Within ML-r²SCAN+rVV10, ordered In0.25Ga0.75Sb0.5As0.5 (211) [Imma] is found to have a specific surface energy of 0.69 J/m². Within ML-r2SCAN meta-GGA, TaNb2N5 (010) [Cmcm] is found to have a specific surface energy of 1.11 J/m². Within ML-r2SCAN meta-GGA, the (20-25) surface of Zn2InTaO6 [R3] is found to have a specific surface energy of 1.36 J/m². NbV5Zn4 (11-2) [C2/m] was studied in ML-r2SCAN meta-GGA, where its specific surface energy equals 1.94 J/m². Within ML-r²SCAN+rVV10, Nd6Ge3S14 (11-29) [P3] is found to have a specific surface energy of 0.79 J/m². The (131) surface of Sr2P2O7 [C2/m] was studied in ML-r²SCAN+rVV10, where its specific surface energy equals 0.73 J/m². Within ML-r²SCAN+rVV10, the (100) surface of TaOF3 (tantalum oxytrifluoride) [Cmcm] is found to have a specific surface energy of 0.45 J/m². TiCuSi5Ge5Rh6 (11-20) [P3m1] was studied in ML-r2SCAN meta-GGA, where its specific surface energy equals 1.39 J/m². Within ML-r2SCAN meta-GGA, YMgSn2 (103) [I-42m] is found to have a specific surface energy of 0.79 J/m². Within ML-r2SCAN meta-GGA, the (001) surface of SrFe3 [P4/nmm] is found to have a specific surface energy of 0.32 J/m². The (11-20) surface of Nb2Ge4Sb3As9W6 [R3m] was studied in ML-r2SCAN meta-GGA, where its specific surface energy equals 1.59 J/m². Within ML-r2SCAN meta-GGA, the (31-2) surface of Mn2Fe3Zn3 [Cm] is found to have a specific surface energy of 1.66 J/m².